These calculated values have been blurred a little, so none is exact

formula & symmetry & system & theory & binding energy (positive if they attract) (La_Zr(-1) + Sc_Zr(-1) → La_Zr–Sc_Zr(-2)) [eV] \\
\hline
monoclinic ZrO$_2$ & P2$_1$/c, No. 14 & Sc$_\text{Zr}$-La$_\text{Zr}$ & approximate HSE06 & -0.15 \\